Task: estimate the ML-HSE06 result for the (100) surface of SrSmCuS3 (Pnma) (from the bulk band edges) (remark: 4f levels left out).
Answer: ionization energy 5.69 eV

Task: estimate the ML-HSE06 result for DyInO6Sb (P-1).
Answer: ε_inf 3.96